Machine-learning estimates for possibly hypothetical materials:

[ML-r2SCAN] Cu-Be-Al compound Cu₈BeAl₅ (Cmmm, orthorhombic): estimated energy band gap = 0.0 eV
[ML-r2SCAN] Au-Zn-In compound Au₂ZnIn₂ (Pmmn, orthorhombic), (0 0 1) surface: specific surface energy = 0.7 J/m2